Approximate values from a learned model for materials that may not exist (not first-principles results).

[ML-r2SCAN] LaYIrGa in Amm2: absorption of a small sphere in water (400 to 700 nm) = 17.2 μm²/μm³